Within ML-r2SCAN with HSE06 band edges, the NiGa/Si(001) interface (remark: this method failed a lab check) is found to have a ΦBn of 0.54 eV.
Within ML-DFT-r2SCAN, monoclinic Ti2Cr4C3In3 [C2/c] is found to have a plasma energy ħω_p of 1.52 eV.
amorphous Co77B10Y13 was studied in ML-DFT-r2SCAN (remark: a learned potential made the glass; the modulus is about 15% above a fully relaxed glass's), where its Young's modulus equals 117 GPa.
Within ML-r2SCAN with hybrid band edges, Hf0.5Ta0.5O1.5Nb0.17 in contact with monolayer MoTe2 (remark: a learned potential made the glass; this method failed a lab check) is found to have an electron injection barrier of 1.07 eV.